Estimated by a model fitted to DFT

formula  theory  ideal work of separation (W_sep) [J/m2]
P42/mnm GeO2(101)/R-3m SmSI(0001)  surrogate r²SCAN+rVV10  0.19